# Neural-network predictions

Compound & Space group & Method & Result \\
\hline
HfSnF$_6$ & C2/m & ML-r2SCAN shifted to the HSE06 gap & ideal solar cell efficiency for a 0.5 μm thick absorber with direct absorption only 0.0 % \\
Al3H22RuC33 & P63/mmc & ML-GW (G0W0@HSE06) & estimated lowest direct energy gap with spin–orbit effects 3.10 eV \\